Formula & Symmetry & Functional & Normal-incidence reflectivity from ε∞ \\
\hline
Na2O3S & P21/c, monoclinic & ML-DFT (r2SCAN) & 0.049 \\
KMgSb & P4/nmm & ML-hybrid DFT (HSE06) & 0.19 \\
Hf15Nb2O37Sn & P222, orthorhombic & ML-hybrid DFT (HSE06) & 0.13 \\
InNaSe3Sr & P21/m, monoclinic & ML-hybrid DFT (HSE06) & 0.16 \\
CuCr3P2Te2 & P-4m2 & ML-DFT (r2SCAN) & 0.36 \\
BaHfO8P2 & P-3m1, trigonal & ML-hybrid DFT (HSE06) & 0.061 \\
AsFeGeO6 & P42nm, tetragonal & ML-r2SCAN+U and HSE06 & 0.13 \\
GeO4Sc & P21/c, monoclinic & ML-hybrid DFT (HSE06) & 0.11 \\
S2Se2Sr2Th & P21/m, monoclinic & ML-hybrid DFT (HSE06) & 0.15 \\
O7Ra3Sr4 & Immm, orthorhombic & ML-hybrid DFT (HSE06) & 0.10 \\
RbAcZnSe3 & Cmcm & ML-r2SCAN and r2SCAN+rVV10 & 0.14 \\
O6RaSnTe & P-31c, trigonal & ML-DFT (r2SCAN) & 0.08 \\
LiLaSi3Ge2As8 & I4122 & ML-r2SCAN and r2SCAN+rVV10 & 0.31 \\
ZnSc2O4 & Fd-3m & ML-DFT (r2SCAN) & 0.12 \\
CoGaLa3S7 & P63, hexagonal & ML-r2SCAN and HSE06 & 0.19 \\
MnS3Sc & P63cm, hexagonal & ML-hybrid DFT (HSE06) & 0.26 \\